Calculated results with some random noise added

approximate r2SCAN meta-GGA run on silicon (Fd3̄m, cubic), migration of the Sb_Si–V_Si pair, diamond-cubic, 1- charge state finished: energy barrier for three-dimensional migration = 1.44 eV
approximate HSE06 hybrid DFT run on Si2N2O (Cmc21), Al on Si's site next to interstitial H finished: binding energy ((Al_Si–Hᵢ)⁺¹ formed from Al_Si⁰ + Hᵢ⁺¹, energy cost of separating the pair) = 0.86 eV
approximate HSE06 hybrid DFT run on hafnium dioxide (Pca2₁, orthorhombic), Mg on the Hf site adjacent to F on the O site (remark: the host may rearrange around F_O–Mg_Hf(+1)) finished: (+1/-1) level's depth below the conduction band minimum = 4.8 eV
approximate HSE06 hybrid DFT run on 4H-silicon carbide, antisite Si on the C sublattice adjacent to Sc on the Si site finished: (+1/0) level relative to the valence band maximum = 0.8 eV
approximate HSE06 hybrid DFT run on alpha-quartz silicon dioxide (P3₂21, trigonal), Mg on the Si site adjacent to Mg on the Si site (remark: Mg_Si–Mg_Si(-3) may not be converged; Mg_Si–Mg_Si(-4) may not be converged; Mg_Si–Mg_Si can rearrange into a lower defect) finished: (-3/-4) level relative to the valence band maximum = 5.25 eV
approximate r2SCAN meta-GGA run on yttrium(III) oxide (Ia3̄, cubic), migration of the S_O–V_O pair, bixbyite, 2+ charge state finished: energy barrier for three-dimensional migration = 2.63 eV
approximate HSE06 hybrid DFT run on 2H-molybdenum(IV) sulfide (P6₃/mmc, hexagonal), Ti on the Mo site adjacent to F on the S site finished: binding energy ((F_S–Ti_Mo)⁻¹ formed from F_S⁰ + Ti_Mo⁻¹, energy cost of separating the pair) = 1.61 eV
approximate HSE06 hybrid DFT run on α-stannous oxide (P4/nmm, tetragonal), Y on the Sn site adjacent to F on the O site (remark: F_O–Y_Sn(+2) has rearranged away from the named sites; F_O–Y_Sn(0) has rearranged away from the named sites) finished: (+2/0) level relative to the valence band maximum = -0.24 eV
approximate HSE06 hybrid DFT run on zinc-blende ZnS (F4̄3m, cubic), Zn vacancy adjacent to Ag on the Zn site (remark: Ag_Zn–v_Zn can rearrange into a lower defect) finished: binding energy ((Ag_Zn–V_Zn)⁻³ formed from Ag_Zn⁻¹ + V_Zn⁻², energy cost of separating the pair) = -0.79 eV
approximate HSE06 hybrid DFT run on cassiterite (stannic oxide), Zn on the Sn site adjacent to Ta on the Sn site finished: binding energy ((Ta_Sn–Zn_Sn)⁺¹ formed from Ta_Sn⁺¹ + Zn_Sn⁰, energy cost of separating the pair) = 0.53 eV
approximate HSE06 hybrid DFT run on zinc-blende SiGe, Si vacancy adjacent to C on the Si site, ordered alloy structure (remark: C_Si–v_Si(0) can rearrange into a lower defect; C_Si–v_Si can rearrange into a lower defect; C_Si(0) can rearrange into a lower defect) finished: binding energy ((C_Si–V_Si)⁰ formed from C_Si⁰ + V_Si⁰, energy cost of separating the pair) = 0.24 eV
approximate HSE06 hybrid DFT run on HZO (Pc, monoclinic), Hf vacancy adjacent to F on the O site, ordered alloy structure (remark: the host may rearrange around F_O–v_Hf(0); F_O–v_Hf can rearrange into a lower defect) finished: (0/-3) level relative to the valence band maximum = 2.3 eV
approximate HSE06 hybrid DFT run on theta-aluminium oxide, Mg on the Al site adjacent to F on the O site finished: binding energy ((F_O–Mg_Al)⁺¹ formed from F_O⁺¹ + Mg_Al⁰, energy cost of separating the pair) = 0.64 eV
approximate r2SCAN meta-GGA run on gallium(III) nitride (P6₃mc, hexagonal), diffusion of interstitial H, wurtzite, 1+ charge state finished: migration barrier in the (0 0 1) plane = 0.92 eV
approximate HSE06 hybrid DFT run on zinc-blende boron nitride, N vacancy adjacent to Be on the B site (remark: v_N can rearrange into a lower defect) finished: binding energy ((Be_B–V_N)⁰ formed from Be_B⁻¹ + V_N⁺¹, energy cost of separating the pair) = 1.55 eV
approximate HSE06 hybrid DFT run on baddeleyite (zirconium oxide), interstitial F atom adjacent to N on the O site (remark: N_O–F_i(+3) can rearrange into a lower defect; the host may rearrange around N_O–F_i(+3); N_O–F_i(0) can rearrange into a lower defect; N_O–F_i can rearrange into a lower defect) finished: (+3/0) level relative to the valence band maximum = 2.3 eV
approximate HSE06 hybrid DFT run on w-aluminum nitride, Ti on the Al site adjacent to Ga on the Al site finished: acceptor ionization energy (0/-1) = 4.69 eV
approximate r2SCAN meta-GGA run on hafnium orthosilicate (I4₁/amd, tetragonal), diffusion of interstitial Ge, zircon-type, 4+ charge state (remark: r2SCAN's barrier changed by +0.46 eV from the smaller supercell to the larger, so it may not be converged in the cell's size) finished: migration energy (Em) parallel to [0 0 1] = 1.05 eV
approximate r2SCAN meta-GGA run on zinc telluride (F4̄3m, cubic), diffusion of interstitial Mo, zinc-blende, neutral charge state (remark: The search reached its limit of time before it had tried every likely hop, so a lower path is likelier than usual; At the highest saddle the closed shell isn't the lowest electronic state; If the spin changes on the way, to 4 unpaired electrons, the barrier in r2SCAN could be as low as 0.58 eV; If the spin changes on the way, to 4 unpaired electrons, the barrier in HSE06 could be as low as 0.59 eV; If the spin changes on the way, to 2 unpaired electrons, the barrier in r2SCAN in the smaller cell could be as low as 1.16 eV) finished: energy barrier for three-dimensional migration = 2.14 eV
approximate r2SCAN meta-GGA run on nickel monosilicide (Pnma, orthorhombic), migration of the Mg_Ni–V_Ni pair, orthorhombic (remark: 2 of the search's elastic bands or relaxations gave no result, which could hide a lower path) finished: migration energy (Em) parallel to [0 1 0] = 3.17 eV
approximate HSE06 hybrid DFT run on IGZO (P2/m, monoclinic), interstitial F atom adjacent to N on the O site, ordered alloy structure (remark: N_O–F_i(+2) can rearrange into a lower defect; N_O–F_i can rearrange into a lower defect; the host may rearrange around N_O(+3); N_O(+3) may not be converged; F_i can rearrange into a lower defect) finished: binding energy ((N_O–Fᵢ)⁺² formed from N_O⁺³ + Fᵢ⁻¹, energy cost of separating the pair) = 1.08 eV
approximate HSE06 hybrid DFT run on monoclinic gallia, In on the Ga site adjacent to C on the O site finished: binding energy ((C_O–In_Ga)⁺³ formed from C_O⁺³ + In_Ga⁰, energy cost of separating the pair) = -0.46 eV
approximate r2SCAN meta-GGA run on indium sesquioxide (Ia3̄, cubic), diffusion of interstitial Hf, bixbyite, 4+ charge state (remark: In r2SCAN a form with the displaced host atom further from the guest, or the host further rearranged, lies up to 0.9 eV below the lowest compact form) finished: energy barrier for three-dimensional migration = 1.71 eV
approximate HSE06 hybrid DFT run on hexagonal lanthanum(III) oxide, Si on the La site adjacent to Si on the La site (remark: the host may rearrange around Si_La–Si_La(-2)) finished: binding energy ((Si_La–Si_La)⁻² formed from Si_La⁻¹ + Si_La⁻¹, energy cost of separating the pair) = 0.88 eV
approximate HSE06 hybrid DFT run on zincite (zinc(II) oxide), S on the O site adjacent to N on the O site (remark: N_O–S_O can rearrange into a lower defect; the host may rearrange around N_O(+3)) finished: binding energy ((N_O–S_O)⁺³ formed from N_O⁺³ + S_O⁰, energy cost of separating the pair) = -0.01 eV
approximate r2SCAN meta-GGA run on tantalum monocarbide (Fm3̄m, cubic), migration of the Co_Ta–V_Ta pair, rock-salt (remark: The search reached its limit of time before it had tried every likely hop, so a lower path is likelier than usual; The lowest form has the vacancy as far from the guest as the definition allows, so they may repel, and be kept together only by the definition) finished: energy barrier for three-dimensional migration = 4.17 eV
approximate HSE06 hybrid DFT run on zinc-blende GaAs (F-43m), Be on Ga's site next to Be on Ga's site finished: binding energy (neutral defects, energy cost of separating the pair) = 0.18 eV
approximate HSE06 hybrid DFT run on zinc-blende CdTe (F-43m), As on Te's site next to a vacancy of Cd (remark: As_Te–v_Cd(+3) can rearrange into a lower defect; As_Te–v_Cd can rearrange into a lower defect; the host may rearrange around As_Te(+1)) finished: binding energy ((As_Te–V_Cd)⁺³ formed from As_Te⁺¹ + V_Cd⁰ + 2 h⁺, energy cost of separating the pair) = 2.42 eV
approximate HSE06 hybrid DFT run on C-type scandium(III) oxide, N on the O site adjacent to N on the O site finished: binding energy ((N_O–N_O)⁺² formed from N_O⁰ + N_O⁺², energy cost of separating the pair) = 3.23 eV
approximate HSE06 hybrid DFT run on BeO (P63mc), S migration by the vacancy mechanism, wurtzite, on O's site, paired with a vacancy of O, charge 0 (remark: At the highest saddle the closed shell isn't the lowest electronic state) finished: migration barrier in the (0 0 1) plane = 5.52 eV
approximate HSE06 hybrid DFT run on tetragonal strontium titanium oxide (I4/mcm, tetragonal), interstitial H atom adjacent to an interstitial H atom (remark: sensitive to the host's soft mode; the perfect host can distort, which the reference lacks) finished: binding energy (Fermi level at the conduction band minimum, energy cost of separating the pair) = -0.44 eV
approximate HSE06 hybrid DFT run on rhombohedral perovskite lanthanum aluminum oxide, Sr on the La site adjacent to Si on the Al site finished: (+1/0) level relative to the valence band maximum = 0.11 eV